Machine-learning estimates, not calculations

Within ML-r2SCAN+rVV10, Fd-3m HfW2(111) on Fm-3m RbCl(100) (remark: this method failed a lab check: work of separation) is found to have a work of separation per unit area of 0.68 J/m2. Within ML-r2SCAN+rVV10, Pbam Ru5Si3(110) on I-42d CdGeAs2(110) (remark: this method failed a lab check: work of separation) is found to have a work of separation per unit area of 2.63 J/m2. Within ML-r2SCAN+rVV10, Cu3VSe4(100) on top of MgAl2O4(100) is found to have a work of separation per unit area of 0.8 J/m2. SrTl(110) on top of Fe3Al(111) was studied in ML-r2SCAN+rVV10, where its work of separation per unit area equals 1.91 J/m2. I4/mmm SrGa4(112) on Im-3m V(110) was studied in ML-r2SCAN+rVV10, where its work of separation per unit area equals 2.87 J/m2. PbTe(110) on top of Mg2Si(110) was studied in ML-r2SCAN+rVV10, where its work of separation per unit area equals 1.14 J/m2. Within ML-r2SCAN+rVV10, a film of Cu(111) on Ti-ended Ti2GaC(0001) (211 MAX type) (remark: this method has passed no lab check, and failed one on pairs that react) is found to have an interface separation energy of 4.17 J/m2. V(110) on top of Ba2SnO4(001) was studied in ML-r2SCAN+rVV10 (remark: this method failed a lab check: work of separation), where its work of separation per unit area equals 1.2 J/m2. YB2(10-11) on top of LaRu2(111) was studied in ML-r2SCAN+rVV10, where its work of separation per unit area equals 2.9 J/m2. Within ML-r2SCAN+rVV10, PtCoO2(0001) on top of ZrS2(0001) (remark: this method failed a lab check: work of separation) is found to have a work of separation per unit area of 2.54 J/m2. Within ML-r2SCAN+rVV10, a film of Ti(0001) on CdF2(111) (fluorite type) (remark: this method failed a lab check: a work of adhesion's change between two substrates) is found to have an interface separation energy of 3.17 J/m2. Pd7Se4(010) on top of Ta2Te3(20-1) was studied in ML-r2SCAN+rVV10, where its work of separation per unit area equals 0.92 J/m2. HfSe3(001) on top of SrAl4O7(100) was studied in ML-r2SCAN+rVV10, where its work of separation per unit area equals 0.3 J/m2. TiSe(10-10) on top of PbS(100) was studied in ML-r2SCAN+rVV10 (remark: this method failed a lab check: work of separation), where its work of separation per unit area equals 0.26 J/m2. Within ML-r2SCAN+rVV10, a film of Co(0001) on In2O3(0001) (corundum structure) (remark: this method failed a lab check: a work of adhesion's change between two substrates) is found to have an interface separation energy of 1.34 J/m2. InAs(110) on top of NdN(100) was studied in ML-r2SCAN+rVV10, where its work of separation per unit area equals 0.71 J/m2. FeAl6(100) on top of SrMg(100) was studied in ML-r2SCAN+rVV10, where its work of separation per unit area equals 1.8 J/m2. Within ML-r2SCAN+rVV10, LiC(101) on top of InGaP2(100) [zincblende (110)] is found to have a work of separation per unit area of 0.56 J/m2. hexagonal Co(0001) on top of Na2Te(111) was studied in ML-r2SCAN+rVV10 (remark: this method failed a lab check: work of separation), where its work of separation per unit area equals 0.6 J/m2. YB2(10-11) on top of Ti2Se(110) was studied in ML-r2SCAN+rVV10, where its work of separation per unit area equals 2.88 J/m2. Within ML-r2SCAN+rVV10, tetragonal MoO2(001) on top of Po(100) is found to have a work of separation per unit area of 1.01 J/m2. Within ML-r2SCAN+rVV10, Cs2TeCl6(110) on top of BaMgF4(010) is found to have a work of separation per unit area of 0.17 J/m2. Al(110) on top of Sb2Se3(101) was studied in ML-r2SCAN+rVV10 (remark: this method failed a lab check: work of separation), where its work of separation per unit area equals 0.73 J/m2. Within ML-r2SCAN+rVV10, Fm-3m YSe(100) on Pm-3m PrMg(100) is found to have a work of separation per unit area of 1.4 J/m2.